Estimates for ideal, clean interfaces

Crystal & Method & Remark & Interfacial work of separation [J m⁻²] \\
\hline
HfTe$_{2}$(0001) (P$\bar{3}$m1)/YIr$_{2}$(111) (Fd$\bar{3}$m) interface & estimated r2SCAN+rVV10 & - & 1.7 \\
Hf$_{5}$Te$_{4}$(110) (I4/m)/Pd$_{7}$Se$_{2}$(001) (P2$_{1}$/c) interface & estimated r2SCAN+rVV10 & - & 1.9 \\
WSi$_{2}$(101) (I4/mmm)/Ru$_{5}$Si$_{3}$(100) (Pbam) interface & estimated r2SCAN+rVV10 & - & 4.8 \\
ZrRh$_{3}$(110) (Pm$\bar{3}$m)/BaTiO$_{3}$(110) (P4mm) interface & estimated r2SCAN+rVV10 & this method failed a lab check: work of separation & 2.1 \\